| Compound | Symmetry | System | Theory | Formation energy of a close antisite pair [eV] |
|---|---|---|---|---|
| MoLa2O6 | C2/m, no. 12 | La–Mo antisite pair, charge: 0 | ML-r²SCAN | 3.44 |
| RuTiSi | Pnma, no. 62 | Ru–Si antisite pair, charge: 0 | ML-r²SCAN | 2.54 |
| Ca2TeS | I-42d | Te and Ca on each other's sites, charge: 0 | ML-r²SCAN+rVV10 | 4.55 |
| Mg5Ag2 | C2/m | Ag and Mg on each other's sites, charge: 0 | ML-r²SCAN | 0.28 |